Machine-learning estimates, not calculations

When interstitial Zr diffusion in GaP (+4 charge state) is calculated with surrogate r2SCAN, the migration barrier is 2.3 eV.

When interstitial Ru diffusion in bixbyite In2O3 [Ia-3] (+1 charge state) is calculated with ML-HSE06, the migration barrier is 1.31 eV.

When vacancy-assisted diffusion of substitutional Nb on Y sites in bixbyite Y2O3 [Ia-3] (-3 charge state) is calculated with surrogate HSE06, the migration barrier is 3.09 eV.

We ran ML-estimated r2SCAN on interstitial Sb diffusion in ZnTe (-1 charge state) and found that its migration barrier is 0.77 eV.

When interstitial Hf diffusion in Ge (+1 charge state) is calculated with ML-predicted r2SCAN, the migration barrier is 1.81 eV.

When interstitial Pt diffusion in tetragonal SnO [P4/nmm] (neutral) is calculated with surrogate HSE06, the migration barrier is 0.94 eV.

We ran ML-estimated r2SCAN on Zn migration by the interstitial mechanism in Al2O3 [R-3c] (corundum, charge 0) and found that its migration barrier is 1.32 eV.

We ran estimated HSE06 on interstitial Ag diffusion in ZnO (+2 charge state) and found that its migration barrier is 0.58 eV.

We ran surrogate r2SCAN on As migration by the vacancy mechanism in C [Fd-3m] (diamond-cubic, on C's site, paired with a vacancy of C, charge -2) and found that its migration barrier is 7.4 eV.

When Ta migration by the vacancy mechanism in BAs [F-43m] (zinc-blende, on B's site, paired with a vacancy of B, charge +1) is calculated with estimated HSE06, the migration barrier is 4.04 eV.

We ran surrogate r2SCAN on vacancy-assisted diffusion of substitutional Ti on Mg sites in MgO (-2 charge state) and found that its migration barrier is 2.53 eV.

We ran ML-r2SCAN on Br migration by the interstitial mechanism in MoS2 [P63/mmc] (bulk 2H, charge +3) and found that its migration barrier is 1.02 eV.

We ran surrogate r2SCAN on Cd migration by the interstitial mechanism in BN [F-43m] (zinc-blende, charge +2) and found that its migration barrier is 1.7 eV.

We ran surrogate HSE06 on vacancy-assisted diffusion of substitutional Mg on Si sites in 4H-SiC [P63mc] (-2 charge state) and found that its migration barrier is 3.77 eV.

When interstitial Mo diffusion in InP (+1 charge state) is calculated with ML-estimated HSE06, the migration barrier is 1.09 eV.

When Fe migration by the interstitial mechanism in BeO [P63mc] (wurtzite, charge +3) is calculated with ML-predicted r2SCAN, the migration barrier is 1.75 eV.